Machine-learning estimates, not calculations

Q: What does surrogate r2SCAN+rVV10 give for the YP(100) [Fm3̄m]/Ta₂B(001) [I4/mcm] interface?
A: The work of separation (WoS) is 2.88 J/m2.

Task: estimate the surrogate r2SCAN+rVV10 result for Fd-3m LaPt2(110) on Cmcm LaRh(001).
Answer: work of separation (WoS) 2.57 J/m2

Task: estimate the surrogate r2SCAN+rVV10 result for the PbTiO₃(100) [P4mm]/NbFeSb(110) [F4̄3m] interface.
Answer: work of separation (WoS) 1.74 J/m2

Task: estimate the surrogate r2SCAN+rVV10 result for the KF(100) [Fm3̄m]/Mg₄Nb₂O₉(0001) [P3̄c1] interface.
Answer: work of separation (WoS) 0.88 J/m2

Task: estimate the surrogate r2SCAN+rVV10 result for the La₂Hf₂O₇(110) [Fd3̄m]/PbSe(110) [Fm3̄m] interface.
Answer: work of separation (WoS) 0.49 J/m2

Task: estimate the surrogate r2SCAN+rVV10 result for the ScSi(111) [Cmcm]/AgScO₂(011̄2) [R3̄m] interface (remark: this method failed a lab check: work of separation).
Answer: work of separation (WoS) 1.59 J/m2

Task: estimate the surrogate r2SCAN+rVV10 result for Fm-3m Ir(100) on F-43m AlP(110) (remark: this method failed a lab check: work of separation).
Answer: work of separation (WoS) 3.99 J/m2

Task: estimate the surrogate r2SCAN+rVV10 result for the Mg(0001) [P6₃/mmc]/IrSi(101) [Pnma] interface.
Answer: work of separation (WoS) 2.45 J/m2

Q: What does surrogate r2SCAN+rVV10 give for the Fe(111) [Im3̄m]/Cs₂GeF₆(111) [Fm3̄m] interface (remark: this method failed a lab check: work of separation)?
A: The work of separation (WoS) is 0.36 J/m2.

Q: What does surrogate r2SCAN+rVV10 give for P-3m1 Ag2F(01-11) on P-62m Pd2Ge(11-21)?
A: The work of separation (WoS) is 1.61 J/m2.

Q: What does surrogate r2SCAN+rVV10 give for the Si(100) [Fd3̄m]/Ba₄Sb₂O(001) [I4/mmm] interface?
A: The work of separation (WoS) is 1.14 J/m2.

Q: What does surrogate r2SCAN+rVV10 give for the LuPd(110) [Pm3̄m]/SiC₂N₄(110) [Pn3̄m] interface (remark: this method failed a lab check: work of separation)?
A: The work of separation (WoS) is 0.88 J/m2.

Task: estimate the surrogate r2SCAN+rVV10 result for the Au(110) [Fm3̄m]/Bi₂Ir₂O₇(110) [Fd3̄m] interface.
Answer: work of separation (WoS) 1.58 J/m2

Task: estimate the surrogate r2SCAN+rVV10 result for the BAs(111)A [F4̄3m]/MgAl₂C₂(0001) [P3̄m1] interface.
Answer: work of separation (WoS) 2.1 J/m2

Task: estimate the surrogate r2SCAN+rVV10 result for F-43m ZnSe(110) on P63/mmc K3P(0001).
Answer: work of separation (WoS) 0.35 J/m2

Q: What does surrogate r2SCAN+rVV10 give for the MnAs(101̄0) [P6₃/mmc]/Os(101̄1) [P6₃/mmc] interface?
A: The work of separation (WoS) is 3.46 J/m2.